# Machine-learning estimates (not first-principles results)

[ML-r²SCAN] largely disordered IrLu on amorphous HfSiO4 (remark: a learned potential made the glass): work of separation W_sep without relaxation = 3.34 J/m^2
[ML-r²SCAN] Y2Sc4OTe5 (Cmmm), (100) surface: surface energy = 0.43 J/m^2
[ML-r²SCAN+rVV10] PNTe (P-1), neutral vacancy on the N sublattice, N-rich: E_form = 1.50 eV
[ML-r²SCAN with HSE06 band edges] Ti4P3 on ZnO(10-10) (remark: this method failed a lab check): electron Schottky barrier = -0.21 eV
[ML-r²SCAN] YMg3Al8 (P3m1): estimated E_g = 0.00 eV
[ML-r²SCAN+rVV10] Sc4CuC2S (Cmc21), (110) surface: surface energy = 1.45 J/m^2
[ML-r²SCAN] MnGeSi2N5 (C2/m): electron effective mass = 2.24 m_0
[ML-HSE06+SOC] InP/Al0.3125Ga0.6875As on InP(001) (remark: this method failed a lab check): barrier height for holes going from InP to Al0.3125Ga0.6875As = -0.44 eV
[ML-r²SCAN with HSE06 band edges] CdTe (110) with an Y2C overlayer (remark: this method failed a lab check): electron Schottky barrier = -0.15 eV
[ML-r²SCAN] amorphous SiO2-Ta2O5-Sc2O3 (molar ratio 82.4:14.7:2.9) (remark: a learned potential made the glass): estimated band gap including tail states = 4.06 eV
[ML-r²SCAN] La3AuGeS7 (P63), neutral vacancy on the Au sublattice, Au-rich: E_form = 1.32 eV
[ML-HSE06+SOC] InxGa1−xAs (x = 0.3125)/In0.875Ga0.125As0.6875P0.3125 heterojunction, (001) orientation, at the in-plane lattice constant of In0.625Al0.375As (remark: this method failed a lab check): barrier height for holes going from In0.3125Ga0.6875As to In0.875Ga0.125As0.6875P0.3125 = 0.19 eV
[ML-r²SCAN+U] BaMnMo2O8 (R-3): electron effective mass = 7.3 m_0
[ML-r²SCAN+rVV10] Sc3BO6 (Cmc21): formation energy = -3.58 eV atom⁻¹
[ML-r²SCAN+rVV10 with HSE06 band edges] rock salt-type KBr (001) covered by Pt3Sn (111): electron Schottky barrier = 3.01 eV
[ML-r²SCAN+rVV10] monolayer ZrSe3 on Ag(110): ideal work of separation (unrelaxed) = 1.18 J/m^2
[ML-HSE06+SOC] Al0.9375Ga0.0625As0.25P0.75/GaAs heterojunction, (001) orientation, at the in-plane lattice constant of GaP (remark: this method failed a lab check): barrier height for electrons going from Al0.9375Ga0.0625As0.25P0.75 to GaAs = 0.49 eV
[ML-r²SCAN+rVV10 with HSE06 band edges] rutile-type ZnF2 (110) covered by Cr (110): electron Schottky barrier = 1.46 eV
[ML-HSE06] Cd3SeO6 (P21/c) (remark: without LO-TO splitting): highest Γ-point phonon frequency = 729 cm⁻¹
[ML-r²SCAN] Ti3VGa2 (P-3m1), (0001) surface: surface energy = 2.04 J/m^2
[an ML model of a dielectric-dependent hybrid+SOC] SrSnxTi1−xO3 (x = 0.25)/NaTaxSb1−xO3 (x = 0.25) heterojunction, (001) orientation, at the in-plane lattice constant of Ba0.5Pb0.5TiO3 (remark: this method failed a lab check): barrier height for electrons going from SrSn0.25Ti0.75O3 to NaTa0.25Sb0.75O3 = -0.51 eV
[ML-r²SCAN+rVV10] TiSi2 (010) (C54 type) covered by CuZn (110) (remark: this method failed a lab check): interfacial cleavage energy = 2.68 J/m^2
[ML-r²SCAN] InRh2O6 (Pbam): estimated E_g = 0.00 eV
[ML-r²SCAN+U] Nd3CoO6 (Imma), at 300 K: isotopically pure lattice thermal conductivity = 3.9 W/mK